| formula | method | remark | n-type SBH [eV] |
|---|---|---|---|
| NiSi2(110) contact to monolayer α-In2Se3 (tetrahedral In down) | ML-r2SCAN+rVV10 with HSE06 band edges | this method failed a lab check | 0.6 |
| Ti2CCl2 contact to monolayer HfSe2 | ML-r2SCAN+rVV10 with HSE06 band edges | this method failed a lab check | 0.2 |
| RhTe2 contact to monolayer MoSe2 | ML-r2SCAN+rVV10 with HSE06 band edges | this method failed a lab check | 1.0 |
| In(001) contact to monolayer PtTe2 | ML-r2SCAN+rVV10 with HSE06 band edges | this method failed a lab check | 0.7 |
| Ca2N contact to monolayer GaS | ML-r2SCAN+rVV10 with HSE06 band edges | this method failed a lab check | 0.3 |
| NbS2 contact to monolayer PtTe2 | ML-r2SCAN+rVV10 with HSE06 band edges | this method failed a lab check | 1.0 |
| HfSiS contact to monolayer InSe | ML-r2SCAN+rVV10 with HSE06 band edges | this method failed a lab check | 0.6 |
| TiN(100) contact to monolayer GaSe | ML-r2SCAN+rVV10 with HSE06 band edges | this method failed a lab check | 0.3 |
| IrO2(110) contact to monolayer WSe2 | ML-r2SCAN+rVV10 with HSE06 band edges | this method failed a lab check | 1.7 |
| monolayer HfS2 on ZrTe2 | ML-r2SCAN+rVV10 with HSE06 band edges | this method failed a lab check | 0.3 |
| Pd(100) contact to monolayer GeSe | ML-r2SCAN+rVV10 with HSE06 band edges | this method failed a lab check | 0.8 |
| ZrSiS contact to monolayer SnS | ML-r2SCAN+rVV10 with HSE06 band edges | this method failed a lab check | 1.6 |